Estimated by a model fitted to DFT

Within estimated r2SCAN+rVV10, B2 PrMg(110) deposited on hexagonal TlInS₂(0001) (remark: this method failed a lab check: work of separation) is found to have a work of separation of 0.77 J m-2.
Within estimated r2SCAN+rVV10, Im-3m Fe(110) on R-3m Bi(0001) is found to have a work of separation of 1.51 J m-2.
Within estimated r2SCAN+rVV10, hexagonal Ru₂B₃(101̄1) deposited on tetragonal FePt(001) is found to have a work of separation of 5.08 J m-2.
Within estimated r2SCAN+rVV10, fcc Al(110) deposited on tetragonal BaTiO₃(100) (remark: this method failed a lab check: work of separation) is found to have a work of separation of 1.47 J m-2.
Within estimated r2SCAN+rVV10, cubic LiBr(110) deposited on orthorhombic SiS₂(100) is found to have a work of separation of 0.14 J m-2.
Within estimated r2SCAN+rVV10, Pm-3m CuAu3(110) on F-43m ZnSe(110) (remark: this method failed a lab check: work of separation) is found to have a work of separation of 1.14 J m-2.
Within estimated r2SCAN+rVV10, hexagonal Be(0001) deposited on cubic ZrMo₂(111) is found to have a work of separation of 4.23 J m-2.
Within estimated r2SCAN+rVV10, Fm-3m Ag(111) on P4/mmm TiAl(110) is found to have a work of separation of 2.41 J m-2.